{"compound": "Lu₂O₂Se (lutetium oxyselenide)", "space_group": "P4bm", "method": "ML-r²SCAN", "density [g/cm³]": 8.9}
{"compound": "Pd-Mn-Ga compound Pd₂MnGa", "space_group": "P4/mmm", "method": "ML-r²SCAN", "density [g/cm³]": 10}